Estimated by a model fitted to DFT

## P63/mmc Cd (0001) on Pm-3m Ti3AlN (111)
ML-r²SCAN+rVV10 results
ideal work of separation (W_sep): 2.2 J/m²

## baddeleyite-type HfO2 (−111)–Sc (0001) interface
ML-r²SCAN+rVV10 results
remark: this method failed a lab check: a work of adhesion's change between two substrates
separation work: 2.2 J/m²